## Sn<sub>4</sub>NiO<sub>6</sub> (Pm, #6)
ML-r2SCAN+rVV10 results
estimated energy gap: 0.38 eV

## Mn4PbAs3 (P-6m2)
ML-DFT (r2SCAN) results
estimated energy gap: 0.00 eV